Dy2OS2 (No. 14), Mg_Dy defect by ML-DFT-HSE06 (remark: further charges may be stable; 4f levels left out) → acceptor ionization energy (0/1−) 0.3 eV
Cu2CdSnSe2S2 (Fmm2), In on Sn's site by ML-DFT-HSE06 (remark: further charges may be stable) → acceptor ionization energy (0/1−) 0.0 eV
Nb2Ba2O7 (No. 36), N_O defect by ML-r2SCAN with HSE06 band edges (remark: further charges may be stable) → acceptor ionization energy (0/1−) 1.8 eV
Sn6TiC2N12 (No. 6), N_i defect by ML-DD-RSH-CAM (remark: further charges may be stable) → acceptor ionization energy (0/1−) 1.7 eV